These calculated values have been blurred a little, so none is exact.

[approximate HSE06] The (2-/0) charge transition level below the CBM for Be on Ga's site next to O on As's site in zinc-blende GaAs (F-43m) (remark: the host may rearrange around Be_Ga–O_As(-2)) is about -0.1 eV.
When the vacancy–Sr complex (Vac_O–Sr_Zr) in baddeleyite (ZrO2) (remark: the host may rearrange around Sr_Zr(0)) is treated with approximate HSE06, the E_bind (neutral pair from neutral constituents, > 0 is attractive) is 6.9 eV.
In approximate HSE06, the E_bind (neutral pair from neutral constituents, > 0 is attractive) associated with the O–Cl complex (O_Se–Cl_Se) in 2H-WSe2 is -0.08 eV.
For the (5+/7+) charge transition level above the VBM of the S–La complex (S_O–La_Hf) in baddeleyite-type HfO2 (remark: the host may rearrange around La_Hf–S_O(+7); La_Hf–S_O(+7) may not be converged; La_Hf–S_O(+5) may not be converged; the host may rearrange around La_Hf–S_O(+5); a level of La_Hf–S_O may be missing), approximate HSE06 yields about -0.1 eV.
For the interface between GaW and HfSiO4 (remark: a learned potential made the glass), approximate r2SCAN gives the work of separation W_sep without relaxation as 0.2 J/m2.
This section concerns Mg on Si's site next to Mg on Si's site in alpha-quartz SiO2 (P3221) (remark: Mg_Si–Mg_Si can rearrange into a lower defect), whose E_bind (E_F = E_v + E_g/2, > 0 is attractive) in approximate HSE06 is about -0.47 eV.
The E_bind (neutral pair from neutral constituents, > 0 is attractive) for the H–vacancy complex (H_i–Vac_Hf) in m-HfO2 (remark: the host may rearrange around v_Hf–H_i(0); the host may rearrange around v_Hf(0)), according to approximate HSE06, is 4.78 eV.
Modelling the H–Si complex (H_i–Si_Al) in corundum (Al2O3) with approximate r2SCAN, one finds that the E_bind (Si_Al^+ + H_i^+ ⇌ (Si_Al–H_i)^2+, > 0 is attractive) is -0.52 eV.
Method: approximate r2SCAN; property: (-/+) charge transition level above the VBM; structure: the La–C complex (La_Hf–C_O) in monoclinic ordered Hf0.5Zr0.5O2 (No. 7, modeled as an ordered alloy); value: 2.4 eV.
In the approximate HSE06 description of Sn substituting for Ga or In at the In0.25Ga0.75N/GaN(0001) interface (impurity sheet density 2.85×10¹⁴ cm⁻²), the energy of partitioning from GaN into In0.25Ga0.75N is -0.3 eV.
The approximate r2SCAN (VASP, relaxed, spin orbit: False) number for the change in electron Schottky barrier height of In_Si at the a-Ti0.50(Si,Ge)0.50/Si0.5Ge0.5 contact (sample 9, plane 3, site 2, neighbours: 2 Ge, 2 Si) is 0.58 eV.
